Estimated by a model fitted to DFT

NiAl(110) coating on B-terminated TiB2(0001) (aluminium diboride structure) / ML-predicted r2SCAN+rVV10 (remark: this method has passed no lab check, and failed one on pairs that react) / work of separation 3.9 J m⁻²
SiC(110) [F-43m]/BiVO4(010) [Pbcn] / ML-predicted r2SCAN+rVV10 / work of separation 2.2 J m⁻²
Cmcm TlI(001) on F-43m TmNiSb(100) / ML-predicted r2SCAN+rVV10 / work of separation 1 J m⁻²
TaSe3(001) [P21/m]/ZrCoBi(110) [F-43m] / ML-predicted r2SCAN+rVV10 (remark: this method failed a lab check: work of separation) / work of separation 1.3 J m⁻²
I4/mcm Mo2B(101) on P4/mmm CoPt(100) / ML-predicted r2SCAN+rVV10 / work of separation 5.8 J m⁻²
R3m KNO3(11-20) on P-3m1 CaMg2As2(10-11) / ML-predicted r2SCAN+rVV10 / work of separation 0.5 J m⁻²
Hf3Si2(110) [P4/mbm]/Sn(100) [I41/amd] / ML-predicted r2SCAN+rVV10 / work of separation 3.2 J m⁻²
I41/amd Sn(110) on Cmcm BaZnOS(001) / ML-predicted r2SCAN+rVV10 (remark: this method failed a lab check: work of separation) / work of separation 0.5 J m⁻²
As2S3(010) [P21/c]/Sb2Te2Se(0001) [R-3m] / ML-predicted r2SCAN+rVV10 / work of separation 0.3 J m⁻²
Er(10-10) [P63/mmc]/Au(100) [Fm-3m] / ML-predicted r2SCAN+rVV10 / work of separation 3.6 J m⁻²
TiAl(101) coating on ZrO2(001) (baddeleyite structure) / ML-predicted r2SCAN+rVV10 (remark: this method failed a lab check: a work of adhesion's change between two substrates) / work of separation 2.2 J m⁻²
Re(10-10) [P63/mmc]/TaTe4(110) [P4/mcc] / ML-predicted r2SCAN+rVV10 / work of separation 2 J m⁻²